ML-r2SCAN+rVV10 with HSE06 band edges predicts that a tetragonal YSi2(001) contact on monoclinic As2Te3(001) (remark: this method failed a lab check) has an electron Schottky barrier of 0.24 eV. ML-r2SCAN+rVV10 with HSE06 band edges predicts that a CsCl-type LiTl(100) contact on rock-salt MgO(100) (remark: this method failed a lab check) has an electron Schottky barrier of 2.51 eV. ML-r2SCAN+rVV10 with HSE06 band edges predicts that P-3m1 SiTe2(0001) on I41/a NbO2(101) (remark: this method failed a lab check) has an electron Schottky barrier of 0.40 eV. ML-r2SCAN+rVV10 with HSE06 band edges gives a fcc Au(110) contact on rhombohedral AlF3(0001) (remark: this method failed a lab check) an electron Schottky barrier of 2.92 eV. ML-r2SCAN+rVV10 with HSE06 band edges gives an α-Ta(111) contact on rhombohedral Al4C3(0001) (remark: this method failed a lab check) an electron Schottky barrier of 0.50 eV. ML-r2SCAN+rVV10 with HSE06 band edges predicts that Fm-3m InTe(110) on Pca21 ZrO2(110) (remark: this method failed a lab check) has an electron Schottky barrier of 1.85 eV. ML-r2SCAN+rVV10 with HSE06 band edges gives a hexagonal CrSb(10-11) contact on tetragonal AlGaAs2(100) [zincblende (110)] (remark: this method failed a lab check) an electron Schottky barrier of 1.03 eV. ML-r2SCAN+rVV10 with HSE06 band edges predicts that a monoclinic TaSe3(001) contact on cubic BN(100) (remark: this method failed a lab check) has an electron Schottky barrier of 4.17 eV. ML-r2SCAN+rVV10 with HSE06 band edges gives an α-W(110) contact on wurtzite-derived Mg2PN3(100) (remark: this method failed a lab check) an electron Schottky barrier of 2.86 eV. ML-r2SCAN+rVV10 with HSE06 band edges predicts that an orthorhombic Ag3Sn(100) contact on rock-salt MgO(100) (remark: this method failed a lab check) has an electron Schottky barrier of 3.92 eV. ML-r2SCAN+rVV10 with HSE06 band edges gives a cubic VN(100) contact on tetragonal Sr3Ti2O7(001), lattice match 2 (remark: this method failed a lab check) an electron Schottky barrier of 0.38 eV. ML-r2SCAN+rVV10 with HSE06 band edges gives I4/mmm Pt2Si(101) on F-43m BAs(111)B, fit 3 (remark: this method failed a lab check) an electron Schottky barrier of 1.58 eV. ML-r2SCAN+rVV10 with HSE06 band edges gives a tetragonal Fe2B(101) contact on monoclinic Ga2O3(100) (remark: this method failed a lab check) an electron Schottky barrier of 0.28 eV. ML-r2SCAN+rVV10 with HSE06 band edges gives a face-centered cubic Ag(100) contact on spinel MgIn2S4(100) (remark: this method failed a lab check) an electron Schottky barrier of 0.36 eV. ML-r2SCAN+rVV10 with HSE06 band edges gives a cubic TiN(100) contact on orthorhombic Au2O3(010) (remark: this method failed a lab check) an electron Schottky barrier of 1.25 eV. ML-r2SCAN+rVV10 with HSE06 band edges predicts that a cubic TiW(100) [bcc (100)] contact on trigonal Se(10-10) (remark: this method failed a lab check) has an electron Schottky barrier of 1.20 eV.